| Crystal | Symmetry | Method | Result |
|---|---|---|---|
| BaSn3Te4 | Cmmm | ML-r2SCAN+rVV10 | splitting of the top two valence bands 0.782 eV |
| Cs4HCl2F | P2/m | ML-r2SCAN+rVV10 shifted to the HSE06 gap | optical absorption edge at 10 μm⁻¹ (direct transitions only) 5.15 eV |